Predictions of a model fitted to DFT for real and hypothetical materials.

We ran ML-HSE06, on the structure from r2SCAN+rVV10 on KLu5Se8 (C2/m) and found that its electronic permittivity in HSE06 is 5.80. We ran ML-r2SCAN on glassy Si-Al-Zr-O-N (cation ratio Si:Al:Zr = 86:11:3, N/(N+O) = 0.74) (remark: a learned potential made the glass) and found that its static dielectric constant is 8.2. We ran ML-r2SCAN on Cu2Mg2O3 (P-4m2) and found that its bulk modulus is 121 GPa. We ran an ML model of a learned potential on glassy Se–S (82 at.% Se and 18 at.% S) and found that its density is 3.71 g/cm³.